Machine-learning estimates, not calculations

4H-SiC, selenium atom occupying a silicon lattice site adjacent to a vanadium atom occupying a silicon lattice site; ML-estimated HSE06 hybrid DFT; binding energy for (Se<sub>Si</sub>–vanadium<sub>Si</sub>)<sup>3+</sup> from Se<sub>Si</sub><sup>2+</sup> + vanadium<sub>Si</sub><sup>1+</sup> (positive = bound): -0.76 eV